Machine-learning estimates, not calculations

| Crystal | Functional | Work of interfacial separation [J/m2] |
|---|---|---|
| CuI(101̄0) (P6₃mc) on BaNiF₆(112̄0) (R3̄m) | surrogate r2SCAN+rVV10 | 0.6 |
| Im-3m W(111) on P-6m2 NbN(10-12) | surrogate r2SCAN+rVV10 | 4.8 |